{"compound": "ordered Hg0.5Zn0.5S", "space_group": "Pmc2_1, orthorhombic", "system": "lanthanum incorporated on the mercury sublattice, at the allowed chemical potentials that minimize its formation energy", "method": "ML-r2SCAN with HSE06 band edges", "remark": "further charges may be stable", "formation energy for EF in the middle of the band gap [eV]": 0.99}
{"compound": "PbPt2S6", "space_group": "C2/m, monoclinic", "system": "missing platinum atom, at the allowed chemical potentials that minimize its formation energy", "method": "ML-r2SCAN+rVV10 with HSE06 band edges", "remark": "further charges may be stable", "formation energy for EF in the middle of the band gap [eV]": 2.28}
{"compound": "O9Ta2Ti2", "space_group": "Cmmm, orthorhombic", "system": "hydrogen interstitial", "method": "an ML model of the study of a defect (r2SCAN+rVV10, against HSE06's band edges, with one trapped carrier's self-interaction removed)", "remark": "further charges may be stable", "defect formation energy at mid-gap under the most favorable growth conditions [eV]": -0.57}
{"compound": "Be2SnO4", "space_group": "I-4", "system": "Al on Be's site, in the growth that favours it most", "method": "ML-r2SCAN+rVV10 with HSE06 band edges", "remark": "further charges may be stable", "formation energy for EF in the middle of the band gap [eV]": -0.38}
{"compound": "CuHg2AlSe4", "space_group": "I-4", "system": "interstitial Ag", "method": "an ML model of the study of a defect (r2SCAN, against HSE06's band edges)", "remark": "further charges may be stable", "defect formation energy at mid-gap under the most favorable growth conditions [eV]": 0.68}
{"compound": "CuLaSTe", "space_group": "P2_1/c, monoclinic", "system": "nitrogen incorporated on the sulfur sublattice, at the allowed chemical potentials that minimize its formation energy", "method": "ML-r2SCAN with HSE06 band edges", "remark": "further charges may be stable", "formation energy for EF in the middle of the band gap [eV]": 2.25}
{"compound": "wurtz-stannite Ag2CdS4Si", "system": "carbon interstitial", "method": "an ML model of the study of a defect (r2SCAN, against HSE06's band edges)", "remark": "further charges may be stable", "defect formation energy at mid-gap under the most favorable growth conditions [eV]": 3.55}
{"compound": "Sb2Te3Zn4", "space_group": "P222_1, orthorhombic", "system": "fluorine interstitial", "method": "an ML model of the study of a defect (r2SCAN+rVV10, against HSE06's band edges)", "remark": "further charges may be stable", "defect formation energy at mid-gap under the most favorable growth conditions [eV]": 0.54}
{"compound": "O19Sr7W4", "space_group": "C2/m, monoclinic", "system": "arsenic incorporated on the tungsten sublattice", "method": "an ML model of the study of a defect (r2SCAN, against HSE06's band edges)", "remark": "further charges may be stable", "defect formation energy at mid-gap under the most favorable growth conditions [eV]": 0.96}
{"compound": "Ag2ZnGeSe2S2", "space_group": "C2", "system": "Al on Zn's site", "method": "an ML model of the study of a defect (r2SCAN+rVV10, against HSE06's band edges)", "remark": "further charges may be stable", "defect formation energy at mid-gap under the most favorable growth conditions [eV]": 0.48}
{"compound": "As2GeZn", "space_group": "I-42d, tetragonal", "system": "missing arsenic atom, at the allowed chemical potentials that minimize its formation energy", "method": "ML-r2SCAN with HSE06 band edges", "remark": "further charges may be stable", "formation energy for EF in the middle of the band gap [eV]": 1.70}
{"compound": "ullmannite-type BiIrS", "system": "arsenic incorporated on the sulfur sublattice, at the allowed chemical potentials that minimize its formation energy", "method": "ML-r2SCAN with HSE06 band edges", "remark": "further charges may be stable", "formation energy for EF in the middle of the band gap [eV]": 0.67}
{"compound": "ordered NaTa0.5Nb0.5O3", "space_group": "P2_1, monoclinic", "system": "missing sodium atom, at the allowed chemical potentials that minimize its formation energy", "method": "ML-r2SCAN with HSE06 band edges", "remark": "further charges may be stable", "formation energy for EF in the middle of the band gap [eV]": 0.68}
{"compound": "N2OSi2", "space_group": "Cmc2_1, orthorhombic", "system": "hydrogen interstitial", "method": "an ML model of the study of a defect (r2SCAN, against HSE06's band edges, with one trapped carrier's self-interaction removed)", "remark": "further charges may be stable", "defect formation energy at mid-gap under the most favorable growth conditions [eV]": 2.10}
{"compound": "AlGaSrTe4", "space_group": "P4/nbm, tetragonal", "system": "lanthanum incorporated on the strontium sublattice, at the allowed chemical potentials that minimize its formation energy", "method": "ML-r2SCAN with HSE06 band edges", "remark": "further charges may be stable", "formation energy for EF in the middle of the band gap [eV]": -0.13}
{"compound": "MgCN2", "space_group": "R-3m", "system": "interstitial H, in the growth that favours it most", "method": "ML-r2SCAN with HSE06 band edges", "remark": "further charges may be stable", "formation energy for EF in the middle of the band gap [eV]": 2.55}
{"compound": "HfMo2O8", "space_group": "C2/c, monoclinic", "system": "niobium incorporated on the hafnium sublattice, at the allowed chemical potentials that minimize its formation energy", "method": "ML-r2SCAN with HSE06 band edges", "remark": "further charges may be stable", "formation energy for EF in the middle of the band gap [eV]": 0.64}
{"compound": "MoNa4O5", "space_group": "P-1, triclinic", "system": "nitrogen incorporated on the oxygen sublattice, at the allowed chemical potentials that minimize its formation energy", "method": "ML-r2SCAN with HSE06 band edges", "remark": "further charges may be stable", "formation energy for EF in the middle of the band gap [eV]": 1.96}
{"compound": "BaZn2Ag6Sn3S4O8", "space_group": "C2", "system": "O vacancy, in the growth that favours it most", "method": "ML-r2SCAN with HSE06 band edges", "remark": "further charges may be stable", "formation energy for EF in the middle of the band gap [eV]": 1.19}
{"compound": "MgIn2SnO6", "space_group": "Pna21", "system": "O vacancy, in the growth that favours it most", "method": "ML-r2SCAN with HSE06 band edges", "remark": "further charges may be stable", "formation energy for EF in the middle of the band gap [eV]": -0.80}
{"compound": "O6Pb2ScTa", "space_group": "R3, rhombohedral", "system": "potassium incorporated on the lead sublattice", "method": "an ML model of the study of a defect (r2SCAN, against HSE06's band edges)", "remark": "further charges may be stable", "defect formation energy at mid-gap under the most favorable growth conditions [eV]": -0.40}
{"compound": "InSiTe3", "space_group": "P-31m", "system": "interstitial H", "method": "an ML model of the study of a defect (r2SCAN+rVV10, against HSE06's band edges)", "remark": "further charges may be stable", "defect formation energy at mid-gap under the most favorable growth conditions [eV]": 1.37}
{"compound": "PbS", "space_group": "Fm-3m, cubic", "system": "thallium incorporated on the lead sublattice, at the allowed chemical potentials that minimize its formation energy", "method": "ML-r2SCAN+rVV10 with HSE06 band edges", "remark": "further charges may be stable", "formation energy for EF in the middle of the band gap [eV]": -0.22}
{"compound": "Ge", "space_group": "P6_3/mmc, hexagonal", "system": "substitutional nitrogen, at the allowed chemical potentials that minimize its formation energy", "method": "ML-r2SCAN with HSE06 band edges", "remark": "further charges may be stable", "formation energy for EF in the middle of the band gap [eV]": 3.37}